| Compound | Method | Remark | n-type barrier height [eV] |
|---|---|---|---|
| AuPb2 deposited on Si(100) | ML-r²SCAN with HSE06 band edges | this method failed a lab check | 0.66 |
| Nb3Au deposited on InAlP2(001) | ML-r²SCAN with HSE06 band edges | this method failed a lab check | 1.01 |
| V2C on Si(001) | ML-r²SCAN with HSE06 band edges | this method failed a lab check | 0.47 |
| ScCu2Ga deposited on InGaAs2(001) | ML-r²SCAN with HSE06 band edges | this method failed a lab check | -0.36 |